Estimates, from a fitted model

For each compound: ML-estimated lowest direct gap [eV]; ML-estimated heat of formation [eV/atom]
Ga1.06As0.94Se0.006 | 1.51 -0.40
AgScTe2 | 1.12 -0.92
Ge0.9Ga0.1S | 1.86 -0.37
hexagonal (CH3SeH3)3Bi2I9 (P63/mmc, no. 194) | 2.10 -0.22
Cu0.3Ni0.7O | 2.26 -1.13
ordered MgS0.5Te0.5 | 3.54 -1.37
KIn2Cu3O5 | 2.46 -1.35
Cu2LiGaS4 | 2.29 -0.76